Machine-learning estimates for real and hypothetical materials (not calculations):

compound  space group  system  functional  remark  result
Ca₂CuUS₅(010) surface  Cmc2₁  -  ML-r2SCAN+rVV10  -  VBM depth below vacuum 5.30 eV
CaF₂(111)/InP(100), fit 2  -  -  ML-r2SCAN+rVV10 with HSE06 band edges  -  valence band offset ΔE_v (positive if lower in InP) -5.35 eV
RuPb on an a-Al₂O₃ substrate  -  -  ML-r2SCAN meta-GGA  a learned potential made the glass; this method failed a lab check  gate electrode EWF 4.14 eV
Ga  P6₃/mmc  dilute V impurity  ML-r2SCAN meta-GGA  -  ΔH_sol (elemental solute reference) -0.11 eV
amorphous Zr50Al33Hf17 oxide  -  -  ML-r2SCAN meta-GGA  a learned potential made the glass  static dielectric constant ε_0 18.3
NaV₂Ga₂N₂F  I4/mmm  -  ML-DFT (PBEsol)  -  resistivity ρ at 300 K 30.1 μΩ cm
In₀.₁₂₅Ga₀.₈₇₅As₀.₄₃₇₅P₀.₅₆₂₅/Pb on a (110) Ge₀.₈₇₅Sn₀.₁₂₅ substrate  -  -  ML-HSE06+SOC  this method failed a lab check  valence band offset ΔE_v (positive if lower in Pb) -0.68 eV
Rh2VGe  I4/mmm  Ge and V on each other's sites, charge: 0  ML-r2SCAN meta-GGA  -  defect formation energy E_form of a closely spaced antisite pair 1.18 eV
B₀.₆₈₇₅Ga₀.₃₁₂₅As/In₀.₀₆₂₅Al₀.₆₂₅Ga₀.₃₁₂₅As₀.₈₁₂₅Sb₀.₁₈₇₅ on a (001) GaAs substrate  -  -  ML-HSE06+SOC  this method failed a lab check  conduction band offset ΔE_c (positive if lower in B₀.₆₈₇₅Ga₀.₃₁₂₅As) 0.00 eV
Ti₂Ni₉Ga  P4/mmm  -  ML-r2SCAN meta-GGA  -  shear elastic modulus 102 GPa
ThFeC(212) surface  P4₂/mmc  -  an ML model of the study of adsorption in HSE06+D4 (starting from r2SCAN+rVV10's structures)  -  ΔE_ads of S (HSE06-D4) -3.23 eV
SiSe₂  I4̄2d  Siᵢ defect  ML-HSE06 hybrid DFT  further charges may be stable  trap level E_t − E_v (−1/0) 2.26 eV
Sr₄Al₆O₁₂S  I4̄3m  -  ML-r2SCAN meta-GGA  -  conduction-band effective mass 0.43 m₀
BiScO3/Sr0.5Ca0.5Zr0.75Ti0.25O3 on SrTiO3(001)  -  -  an ML model of a dielectric-dependent hybrid+SOC  this method failed a lab check  valence band offset ΔE_v (positive if lower in Sr₀.₅Ca₀.₅Zr₀.₇₅Ti₀.₂₅O₃) 1.31 eV
LaTe/Si(100) interface, with interfacial Al  -  -  ML-r2SCAN with HSE06 band edges  this method failed a lab check  E_c − E_F at the interface 0.46 eV
a-Sb₀.₃₇Se₀.₅₃S₀.₁  -  -  ML-r2SCAN+rVV10  a learned potential made the glass  elastic modulus (E) 19.7 GPa
NiSi/AlGaN₂(0001) interface  -  -  ML-r2SCAN meta-GGA  -  energy per unit interface area 1.40 J m⁻²
LiIr2Rh  P4/mmm  -  ML-r2SCAN meta-GGA  -  shear elastic modulus 121 GPa
TlGa₇Al₂₄N₃₂  Cm  interchange of one Al atom and one Tl atom, charge: 0  ML-r2SCAN meta-GGA  -  defect formation energy E_form of a closely spaced antisite pair -0.44 eV
Pd(111)/TiSi(110) (FeB structure) interface  -  -  ML-r2SCAN+rVV10  this method failed a lab check  W_sep 4.11 J m⁻²
MnPdTeO₆  P3̄1c  -  ML-r2SCAN+U  -  shear elastic modulus 63 GPa
Sc2GaS5  P-3  -  ML-r2SCAN+rVV10  -  estimated band gap 0.45 eV
BaCaSn₂Sb₄  I4/mmm  -  ML-r2SCAN meta-GGA  -  ω_p 3.43 eV
a-Si₀.₅₁Ti₀.₄₉O₂  -  -  ML-r2SCAN meta-GGA  a learned potential made the glass  static dielectric constant ε_0 9.2